Values estimated by a neural network for real and hypothetical materials (not simulated directly)

Mg$_3$CdBr$_8$ (space group P6$_3$mc) by ML-HSE06+D3 => formation energy -1.48 eV per atom
Ag$_5$AsSe$_4$ (space group P1) by ML-r2SCAN+rVV10 => formation energy -0.08 eV per atom
Hf3Rh5 on β-Ga2O3(001) by ML-r²SCAN => interface energy -0.23 J/m²
GeSO$_4$(1 1 2) slab (space group I4$_1$md) by ML-r²SCAN => surface energy 0.17 J/m²
Ba$_2$MgZnAs$_4$ (space group I$\bar{4}$m2) by ML-r2SCAN+rVV10 => plasma frequency 3.64 eV
Ba4Lu2TaVO12 (space group P-1) by ML-r2SCAN+U and HSE06 => electronic permittivity 4.56
SnO(TeO$_4$) (space group P4$_1$22), (1 0 0)-oriented surface by ML-r²SCAN => ionization energy 8.07 eV
AgY$_2$FeS$_5$(1 0 1) slab (space group I4/mcm), from the bulk band edges by ML-r²SCAN => ionization energy 5.80 eV